All values below are estimates from a machine-learned model of what the named method would give, not calculations or measurements. Some random noise has been added.

Q: What is the ML-HSE06 pair binding energy for neutral defects (positive if bound) for C_{Ge}–Fe_{i} in Ge? A: 1.4 eV.
Result for tellurium substituting for Ge at the interface between Tm0.9Zn0.1O1.45 and Ge (100) (remark: an idealized interface; a learned potential made the glass), ML-r²SCAN level, segregation energy: about -2.0 eV.
Turning to the complex formed by selenium on the oxygen site and interstitial vanadium in ceria (cerium(IV) oxide) (Fm-3m, No. 225), the ML-HSE06 pairing energy (positive if bound) for neutral defects amounts to -0.16 eV.
For a vacancy whose nearest neighbours include two S and two P in diamond-cubic germanium (Fd3̄m), ML-HSE06 gives the total binding energy (energy released on assembling the neutral cluster from isolated neutral defects) as 7.39 eV.
We consider substitutional magnesium on the Si site where alpha-FeSi2 meets Si (100) (remark: an idealized interface), for which the ML-r²SCAN interfacial segregation energy is -3.2 eV.
Here the relaxed work of separation for Ru (0001) deposited over chlorine impurities at 1.1e15 cm⁻² on corundum-structured In2O3 (0001) (remark: not checked against measurements) is given by ML-r²SCAN as 0.2 J/m^2.
Modelling one hydrogen atom in an interstitial position at the interface of Si (100) with an overlayer of ScNiSi (remark: an idealized interface) with ML-r²SCAN, one finds that the dopant segregation energy (positive if the dopant prefers the semiconductor interior to every interface site) is -0.9 eV.
In this work, the minimum segregation energy (interface minus semiconductor interior, at the most favourable site) for Pt2Sn3 on Si (110) with boron occupying one Si site at the interface (remark: an idealized interface) at the ML-r²SCAN level is -0.09 eV.
ML-r2SCAN+rVV10 puts the work of separation after relaxation for the Ag (111)-on-Ta-terminated TaB2 (0001) interface carrying 1.2e15 chlorine atoms per square centimetre (remark: this method has passed no lab check, and failed one on pairs that react) at 0.6 J/m^2.
The value we adopt for the ML-HSE06 association energy (energy cost of separating the pair) for neutral defects of interstitial Cu adjacent to substitutional Nb in α-germanium is 1.80 eV.
The ML-HSE06 result for the binding energy (> 0 is attractive) for neutral pair from neutral constituents of the ($\mathrm{Re_{Ti}}$ + $\mathrm{V_{O}}$) complex in tetragonal strontium titanium oxide (I4/mcm) is 1.3 eV.
